Please note that all values here are machine-learned estimates of the indicated method's results, not actual calculations or measurements. Some random noise has been added.

Result for Bi(0001) bonded to GaN(10-10) with Zr at a coverage of 0.43 ML in between (remark: this method failed its lab check), estimated r2SCAN+rVV10 level, impurity-modified work of separation: 1.3 J m⁻².
[estimated r2SCAN+rVV10] The relaxed film-substrate work of separation for the Sn(100)/C-terminated WC(0001) interface with P at a dose of 5.7e14 cm^-2 (remark: this method has passed no lab check, and failed one on pairs that react) is 1.1 J m⁻².
For a system consisting of MoO2(010) coated with Sb(0001), with 5.6e14 F atoms per square centimetre at the boundary (remark: this method has passed no lab check, and failed one on pairs that react), the estimated r2SCAN+rVV10 relaxed separation work (lower of the values for leaving the impurity on the film or on the substrate) is about 0.4 J m⁻².
The estimated DFT-r2SCAN data give the impurity-modified work of separation for ScPO4(100) coated with Rh(001), with 5.3 atoms/nm² of O at the boundary (remark: not checked against measurements) as 0.4 J m⁻².
Note that the estimated r2SCAN+rVV10 relaxed separation work for the Sb(0001)/KCl(001) stack with a sheet density of 2.6e14 H atoms per cm² between the layers (remark: this method failed a lab check: a work of adhesion's change between two substrates) is about 0.1 J m⁻².
